Approximate values from a learned model for real and hypothetical materials (not first-principles results)

With ML-r²SCAN, we obtain for CaMo3Se4 [P-1] a volume per atom of 21.6 Å³/atom.
Calculations on monoclinic BeTm2B4O10 [P2_1/c] (300 K) with ML-r²SCAN yield a four-phonon scattering as a percentage of all scattering of heat-carrying phonons of 3.72.
Calculations on hexagonal Tm2La2Sr4Sb2O15 [P6_3mc] with ML-r2SCAN shifted to the HSE06 gap yield a direct absorption onset at α = 1 μm⁻¹ of 5.37 eV.
Calculations on La2AlRhO6 [P21/c] with ML-r2SCANh yield an estimated minimum vertical gap between the valence and conduction bands of 3.00 eV.